# Output of a DFT surrogate for known or invented materials (not first-principles results)

Within ML-r2SCAN+U+rVV10 shifted to the HSE06 gap, PbCdMgCl6 (P-31c, #163) is found to have an absorption coefficient at 589 nm from direct transitions of 0.0 per μm.

Al3CrSb2(AsO4)6 (R3, #146) was studied in ML-r2SCAN+U shifted to the HSE06 gap, where its absorption coefficient at 589 nm from direct transitions equals 0.0 per μm.

Zn3In4Ga2Te3P6 (Imm2) was studied in ML-r2SCAN+rVV10 shifted to the HSE06 gap, where its absorption coefficient at 589 nm from direct transitions equals 3.8 per μm.

P13H24C13Se2S2 (P2_1/c, #14) was studied in ML-r2SCAN+rVV10 shifted to the HSE06 gap, where its absorption coefficient at 589 nm from direct transitions equals 0.0 per μm.